# Neural-network predictions

When a (1 1 1)-oriented cubic Sm₂CaO₄ surface (Fd3̄m, no. 227) (from the bulk band edges) is calculated with ML-HSE06 (remark: 4f levels left out), the ionization energy is 3.92 eV.
We ran ML-r2SCAN on the (1 0 0) face of cubic AlAs (aluminium arsenide) (F4̄3m, no. 216) (from the bulk band edges) and found that its ionization energy is 5.57 eV.
We ran ML-HSE06 on a (1 0 1̄)-oriented monoclinic Cs₂KCoC₆N₆ surface (P2₁/c, no. 14) (from the bulk band edges) and found that its ionization energy is 8.76 eV.
We ran ML-HSE06 on a (1 1 0)-oriented tetragonal SnSr₄Se₅ surface (I4, no. 79) (from the bulk band edges) and found that its ionization energy is 4.76 eV.
When a (101̄3)-oriented trigonal Ca₄Si₃B₁₁P₅ surface (P3̄c1, no. 165) (from the bulk band edges) is calculated with ML-r2SCAN+rVV10, the ionization energy is 4.23 eV.
We ran ML-r2SCAN on the (12-2) surface of Ca3Y2Hf3N8 (P2) (from the bulk band edges) and found that its ionization energy is 3.35 eV.
We ran ML-r2SCAN+U on a (1 0 1)-oriented orthorhombic MnCaK₂O₄ surface (Fddd, no. 70) (from the bulk band edges) and found that its ionization energy is 3.13 eV.
We ran ML-r2SCAN+rVV10 on a (1 0 1)-oriented orthorhombic WK₂S₄ surface (Pnma, no. 62) (from the bulk band edges) and found that its ionization energy is 5.56 eV.